## SnSbBS4 (P21)
ML-r2SCAN+rVV10 results
frequency of the highest longitudinal optical (LO) mode at the Γ point: 924 cm^-1